Estimated by a model fitted to DFT

| Formula | Space group | Case | Theory | Result |
|---|---|---|---|---|
| bixbyite In2O3 | - | nearest-neighbour pair of the Al_In substitutional defect and the Re-on-In substitution | surrogate HSE06 | binding energy (positive if they attract) (Al_In(0) + Re_In(+1) → Al_In–Re_In(+1)) 0.09 eV |
| zinc-blende InP | - | first-neighbour pair formed by the Fe-on-In substitution and a single Cl interstitial | surrogate HSE06 | binding energy associated with Fe_In(-1) + Cl_i(+1) → Fe_In–Cl_i(0) 0.99 eV |
| diamond cubic Si | Fd-3m | complex of Te on the Si site and a Cr interstitial | ML-predicted HSE06 | E_B (neutral) 0.75 eV |
| argutite (GeO2) | - | Ga on Ge's site next to P on Ge's site | ML-estimated HSE06 | neutral binding energy 4.06 eV |